However they are worded, all statements below give machine-learned estimates of the named method's results, not calculations or measurements. Some random noise has been added.

For the total association energy (energy released when the vacancy and all dopants come together, all species neutral) of a cluster of one N and three Zn substituted next to a vacancy in Ge (Fd-3m), ML-HSE06 yields 4.0 eV.
The defect binding energy (pair and separate parts all uncharged, positive means bound) obtained with ML-HSE06 for interstitial Al as a nearest neighbour of the Fe_i defect in SiGe (F-43m) is 1.7 eV.
The ML-HSE06 defect-defect binding energy for an interstitial S atom and Sr at a site normally held by Zn on neighbouring sites in zinc-blende ZnTe (remark: all defects neutral) is 1.0 eV.
In ML-HSE06, the neutral complex binding energy associated with Be at a site normally held by Si immediately neighbouring the Ni interstitial in SiGe, ordered as zinc blende (the real alloy is random) is 1.6 eV.
